According to ML-HSE06 hybrid DFT, Li₂AgSn₆B₁₆N₁₆Se₁₄ (space group P3, No. 143) has an estimated bandgap energy of 0.15 eV. At the ML-r2SCAN meta-GGA level, glassy Si₀.₆₃N₀.₃₇ (mass density 2.301 g cm⁻³) (remark: a learned potential made the glass) shows a static dielectric constant of 11.5. At the ML-r²SCAN+rVV10 with HSE06 band edges level, an Au vacancy defect in CuAuSe (space group I4₁/a, No. 88) (Δμ at the growth limit of lowest defect ΔH_f) (remark: further charges may be stable) shows an E_form (E_F at midgap) of 0.44 eV. According to ML-r2SCAN meta-GGA, TiNbSi₃Ni₂Ge (space group Cmcm, No. 63) has an ω_p of 2.79 eV. According to ML-r²SCAN+rVV10 with HSE06 band edges, Fm-3m Pd(110) on Cmcm Sr3Sn2O7(100), fit 2 (remark: this method failed a lab check) has an n-SBH of 1.23 eV. At the ML-r2SCAN meta-GGA level, the (101) facet of Fe₂RhB (space group I-4, No. 82) shows a surface energy per unit area of 2.28 J/m2. According to ML-r2SCAN meta-GGA, the O–S antisite pair in bismuth oxysulfide (space group I4/mmm, No. 139) (charge: 0) has a formation energy of a pair of neighbouring anti-site defects of 3.06 eV. According to ML-GW (G0W0@r²SCAN), Y₆Sc₄Ga₁₂Ge₃O₃₆ (space group Fd-3m, No. 227) has an estimated bandgap energy of 3.83 eV.